Approximate values: calculated results with some random noise added.

For the complex binding energy (neutral pair from neutral constituents, energy cost of separating the pair) of a vacancy–H defect pair (V_Y–H_i) in bixbyite Y2O3, approximate HSE yields about 3.75 eV.
For the complex binding energy (neutral pair from neutral constituents, energy cost of separating the pair) of a C–Li defect pair (C_O–Li_i) in beta-Ga2O3 (C2/m), approximate HSE yields 0.40 eV.
The approximate HSE data give the complex binding energy (neutral pair from neutral constituents, energy cost of separating the pair) for a N–vacancy defect pair (N_P–V_P) in InP as -0.14 eV.
For a F–F defect pair (F_O–F_O) in tetragonal SrTiO3 (remark: sensitive to the host's soft mode; the perfect host can distort, which the reference lacks), approximate HSE gives the complex binding energy (neutral pair from neutral constituents, energy cost of separating the pair) as -0.63 eV.
The complex binding energy (neutral pair from neutral constituents, energy cost of separating the pair) that approximate HSE assigns to a Hf–S defect pair (Hf_Ga–S_O) in β-Ga2O3 (C2/m) is about -0.28 eV.
If approximate HSE is used for an Au–N defect pair (Au_Si–N_Si) in Si, the resulting complex binding energy (neutral pair from neutral constituents, energy cost of separating the pair) is about 2.18 eV.
The entry for a F–N defect pair (F_O–N_O) in quartz-type GeO2 (remark: F_O–N_O(0) has rearranged away from the named sites) records the approximate HSE complex binding energy (neutral pair from neutral constituents, energy cost of separating the pair) as about 3.76 eV.
Result for a C–N defect pair (C_O–N_O) in m-HfO2 (remark: a level of C_O–N_O may be missing), approximate HSE level, complex binding energy (neutral pair from neutral constituents, energy cost of separating the pair): about 3.4 eV.
For Si on Sc's site next to Si on Sc's site in cubic Sc2O3 (Ia-3), the approximate HSE complex binding energy (neutral pair from neutral constituents, energy cost of separating the pair) is about 1.20 eV.
